Predictions of a model fitted to DFT for possibly hypothetical materials (not calculations).

With ML-r²SCAN, we obtain for orthorhombic In4AuIr2 (Cmmm) a shear modulus of 42.7 GPa.
Calculations on amorphous Si66B34 oxynitride with 37% N with ML-r²SCAN (remark: a learned potential made the glass) yield an εs of 4.84.